Machine-learning estimates, not calculations

surrogate r2SCAN+rVV10 gives the Bi(01-12)/IrO2(100) interface a work of separation of 1.6 J m-2.
surrogate r2SCAN+rVV10 gives the Co2FeAl(111)/RbBr(100) interface (remark: this method failed a lab check: work of separation) a work of separation of 0.4 J m-2.
surrogate r2SCAN+rVV10 predicts that the K3Bi(0001)/LaAsTe(100) interface has a work of separation of 1.1 J m-2.
surrogate r2SCAN+rVV10 gives the HfRu(110)/Zr(10-10) interface a work of separation of 3.8 J m-2.
surrogate r2SCAN+rVV10 gives the Ni3C(11-23)/AlN(10-10) interface (remark: this method failed a lab check: work of separation) a work of separation of 2.6 J m-2.
surrogate r2SCAN+rVV10 predicts that the Nb5N6(0001)/TiTe2(0001) interface has a work of separation of 1.8 J m-2.
surrogate r2SCAN+rVV10 predicts that C2/m BiS2(10-1) on P4/nmm BaZrN2(001) has a work of separation of 1.2 J m-2.
surrogate r2SCAN+rVV10 predicts that the ZrTe2(0001)/SrTl(100) interface has a work of separation of 1.4 J m-2.
surrogate r2SCAN+rVV10 gives the tetragonal MoO2(101)/FeCo(110) interface a work of separation of 2.3 J m-2.
surrogate r2SCAN+rVV10 predicts that Fm-3m Rb2Te(110) on R-3m NaLuS2(10-14) has a work of separation of 0.3 J m-2.
surrogate r2SCAN+rVV10 predicts that Pm-3m LaZn(110) on P4/nmm LaSF(001) (remark: this method failed a lab check: work of separation) has a work of separation of 1.1 J m-2.
surrogate r2SCAN+rVV10 predicts that Ag(001) on LaAlO3(11−20) (rhombohedral perovskite structure) (remark: this method failed a lab check: a work of adhesion's change between two substrates) has a work of separation of 0.8 J m-2.
surrogate r2SCAN+rVV10 gives the CaCrO4(110)/Be2C(111) interface a work of separation of 1.2 J m-2.
surrogate r2SCAN+rVV10 predicts that the NaH(100)/Cs2PtC2(11-20) interface has a work of separation of 0.4 J m-2.
surrogate r2SCAN+rVV10 predicts that the Pd(100)/Ra(100) interface has a work of separation of 2.5 J m-2.
surrogate r2SCAN+rVV10 gives Ir(111) on a Sc-terminated aluminium diboride-structured ScB2(0001) substrate (remark: this method has passed no lab check, and failed one on pairs that react) a work of separation of 5.1 J m-2.